ML estimates for materials that may not exist:

## SrAl2S4 (Cccm)
ML-r²SCAN+rVV10 and r²SCAN results
frequency of the strongest IR mode: 408 cm^-1

## K2TaSbO6 (P4/mmm)
ML-r²SCAN and HSE06 results
frequency of the strongest IR mode: 314 cm^-1

## Mn3Fe7O13I (F-43c)
ML-r²SCAN+U and HSE06 results
frequency of the strongest IR mode: 376 cm^-1

## Ca5OSe4 (I4/m, tetragonal)
ML-r²SCAN+rVV10 and r²SCAN results
frequency of the strongest IR mode: 268 cm^-1

## BaCuYTeSe2 (P21, monoclinic)
ML-r²SCAN+rVV10 and r²SCAN results
frequency of the strongest IR mode: 151 cm^-1

## Y9Sc3Au4O24 (P-1)
ML-r²SCAN+U and HSE06 results
frequency of the strongest IR mode: 407 cm^-1

## KSrCeSbO6 (F-43m)
ML-r2SCAN meta-GGA results
frequency of the strongest IR mode: 530 cm^-1

## TaNb2Ag9Se12 (P1)
ML-r²SCAN+rVV10 and r²SCAN results
frequency of the strongest IR mode: 286 cm^-1

## SrCaGaF7 (P2/c, monoclinic)
ML-r2SCAN meta-GGA results
frequency of the strongest IR mode: 431 cm^-1

## BaAg2SiTe3S (P1, triclinic)
ML-r²SCAN+rVV10 and r²SCAN results
frequency of the strongest IR mode: 498 cm^-1

## MgC6O2N6H8 (P3m1, trigonal)
ML-r²SCAN+rVV10 and HSE06 results
frequency of the strongest IR mode: 2860 cm^-1

## CuGaAl2O5 (P21/m, monoclinic)
ML-r2SCAN meta-GGA results
frequency of the strongest IR mode: 491 cm^-1

## NaZnF3 (Pm-3m, cubic)
ML-r2SCAN meta-GGA results
frequency of the strongest IR mode: 376 cm^-1

## Ba3Co3(IrO6)(PO4)2 (P321, trigonal)
ML-r²SCAN+U and HSE06 results
frequency of the strongest IR mode: 986 cm^-1

## SrBiMoO4 (C2/c, monoclinic)
ML-r²SCAN+U and HSE06 results
frequency of the strongest IR mode: 457 cm^-1

## K5CuO2S (P4/mmm, tetragonal)
ML-r2SCAN meta-GGA results
frequency of the strongest IR mode: 600 cm^-1

## LaBi15W8O48 (P1, triclinic)
ML-r²SCAN+rVV10 and r²SCAN results
frequency of the strongest IR mode: 563 cm^-1

## Ag5BiF8 (I-4m2)
ML-r2SCAN meta-GGA results
frequency of the strongest IR mode: 180 cm^-1

## BH8C6N5 (P21/m, monoclinic)
ML-r2SCAN meta-GGA results
frequency of the strongest IR mode: 2457 cm^-1

## Ca3TiO5 (I4/mcm, tetragonal)
ML-r2SCAN meta-GGA results
frequency of the strongest IR mode: 583 cm^-1

## AgCoRuF6 (P4/n)
ML-r²SCAN+U and HSE06 results
frequency of the strongest IR mode: 509 cm^-1

## Rb6SnCl8 (R-3)
ML-r²SCAN+rVV10 and HSE06 results
frequency of the strongest IR mode: 143 cm^-1

## SrLaInO4 (Pmc21)
ML-r2SCAN meta-GGA results
frequency of the strongest IR mode: 250 cm^-1

## U2PdPS4 (I-4)
ML-r2SCAN meta-GGA results
frequency of the strongest IR mode: 302 cm^-1